| Formula | Space group | Case | Method | Remark | Result |
|---|---|---|---|---|---|
| Ta26.8Hf2O71.1 glass | - | - | ML-r2SCAN+rVV10 | a learned potential made the glass | Young's modulus E 95 GPa |
| hexagonal boron nitride (0001)/orthorhombic antimony selenide (100) stack | - | - | ML-r2SCAN+rVV10 with HSE06 band edges | - | VBM of BN relative to Sb2Se3 -1.34 eV |
| Cr5Al3 | I4/mcm | Cr migration by the vacancy mechanism, path: the easiest | ML-r2SCAN on a learned potential's paths | - | E_mig 1.13 eV |
| nickel monoaluminide (110) on calcium hexaboride-structured yttrium hexaboride (111) | - | - | ML-r2SCAN+rVV10 | this method failed a lab check | interfacial work of separation 1.95 J/m² |
| titanium ditelluride/WSi2N4 monolayer contact | - | - | ML-r2SCAN+rVV10 with HSE06 band edges | this method failed a lab check | φBn 2.00 eV |
| TlMgAsCl6 | P312 | - | ML-r2SCAN+rVV10 | - | electron effective mass 1.19 m_0 |
| Sr5Al2Zn5In3Ir5 | #6 | - | ML-r²SCAN | - | elastic shear modulus 26.5 GPa |
| Sr4Ni2MoWO12(001) | #115 | from the bulk band edges | ML-r2SCAN+U | - | valence band maximum below the vacuum level 4.51 eV |
| Na2Ga2GeSe6 | Fdd2 | - | ML-r²SCAN | - | ΔEf -0.84 eV/atom |
| ZnP2N4(11-20) | #148 | - | ML-r2SCAN+rVV10 | - | specific surface energy 2.28 J/m² |
| Ta4Fe8Ni3Pd3Pt18 | #51 | neutral vacant iron site, Fe-rich regime | ML-r²SCAN | - | E_form 1.22 eV |
| Si2Ga3O6Br | #155 | - | ML-r²SCAN | - | elastic shear modulus 28.7 GPa |
| CaSeO4 | I41/a | (001) surface | ML-r²SCAN | - | valence band maximum below the vacuum level 8.09 eV |
| ordered Mg0.2Zn0.8Se | #119 | Zn_{i} migration, ion charge: 2, path: the easiest | ML-r2SCAN on a learned potential's paths | - | E_mig 0.61 eV |
| K4NbVSe2S2O2 | #2 | - | ML-r²SCAN | - | ε∞ (r2SCAN) 4.41 |
| Y2MnBBi(010) | #8 | - | ML-r2SCAN+rVV10 | - | specific surface energy 1.25 J/m² |